Machine-learning estimates, not calculations

Calculations on P on Y's site next to a vacancy of O in cubic Y2O3 [Ia-3] with estimated HSE yield a binding energy for Fermi energy at mid-gap (> 0 is attractive) of 0.01 eV.

Calculations on the F_{i}–As_{Zr} pair in m-ZrO2 with estimated HSE yield a binding energy for As_{Zr}^+ + F_{i}^0 → (As_{Zr}–F_{i})^+ (> 0 is attractive) of 0.31 eV.

With ML-predicted HSE, we obtain for Ta on Zn's site next to interstitial Fe in wurtzite ZnO [P63mc] a binding energy for Fermi energy at mid-gap (> 0 is attractive) of -1.1 eV.

Calculations on Al on In's site next to interstitial Na in bixbyite In2O3 [Ia-3] with ML-estimated HSE yield a binding energy for Fermi energy at mid-gap (> 0 is attractive) of 0.22 eV.